Surrogate-model predictions

{"formula": "trigonal CaCd2Sb2 (01-11) on trigonal SrMg2Sb2 (10-11)", "xc": "ML-predicted r2SCAN+rVV10", "interface separation energy [J/m²]": 0.4}
{"formula": "Fm-3m CoSi2(110) on Fm-3m CaTe(100)", "xc": "ML-predicted r2SCAN+rVV10", "remark": "this method failed a lab check: work of separation", "interface separation energy [J/m²]": 0.85}
{"formula": "R-3c TeO3(11-20) on P-3m1 HfS2(0001)", "xc": "ML-predicted r2SCAN+rVV10", "interface separation energy [J/m²]": 0.89}
{"formula": "Pnma Cr3C2(100) on Fm-3m Ca(110)", "xc": "ML-predicted r2SCAN+rVV10", "interface separation energy [J/m²]": 2.18}
{"formula": "fcc Cu (100) on hexagonal Ti2InN (0001)", "xc": "ML-predicted r2SCAN+rVV10", "interface separation energy [J/m²]": 4.15}
{"formula": "Pm-3m SrTl(110) on Pm-3m SrZrO3(110)", "xc": "ML-predicted r2SCAN+rVV10", "remark": "this method failed a lab check: work of separation", "interface separation energy [J/m²]": 1.44}
{"formula": "face-centered cubic Ag (111) on pyrochlore Bi2Ir2O7 (111)", "xc": "ML-predicted r2SCAN+rVV10", "interface separation energy [J/m²]": 1.29}
{"formula": "ZrC (001) (rock salt type) covered by TiN (001)", "xc": "ML-predicted r2SCAN+rVV10", "remark": "this method has passed no lab check, and failed one on pairs that react", "work of interfacial separation per unit area [J/m²]": 1.44}
{"formula": "cubic TiN (100) on cubic Ti2C (100)", "xc": "ML-predicted r2SCAN+rVV10", "interface separation energy [J/m²]": 4.5}
{"formula": "cubic SrTiO3 (100) on tetragonal ZnSnP2 (100)", "xc": "ML-predicted r2SCAN+rVV10", "interface separation energy [J/m²]": 0.59}
{"formula": "cubic Sc4C3 (110) on orthorhombic LaScO3 (001)", "xc": "ML-predicted r2SCAN+rVV10", "interface separation energy [J/m²]": 1.8}
{"formula": "P63/mmc Dy(0001) on Fd-3m NdPt2(110)", "xc": "ML-predicted r2SCAN+rVV10", "interface separation energy [J/m²]": 3.45}
{"formula": "hexagonal LaZn5 (10-10) on tetragonal AlInP2 (112) [zincblende (110)]", "xc": "ML-predicted r2SCAN+rVV10", "remark": "this method failed a lab check: work of separation", "interface separation energy [J/m²]": 2.09}
{"formula": "tetragonal MoSi2 (110) on tetragonal Y2BiO2 (101)", "xc": "ML-predicted r2SCAN+rVV10", "interface separation energy [J/m²]": 1.33}
{"formula": "P4/mbm Ta3B2(100) on P6/mmm ZrB2(10-11)", "xc": "ML-predicted r2SCAN+rVV10", "interface separation energy [J/m²]": 4.28}
{"formula": "Pm-3n Mo3Si(100) on P63/mcm Sc5Si3(10-10)", "xc": "ML-predicted r2SCAN+rVV10", "interface separation energy [J/m²]": 3.56}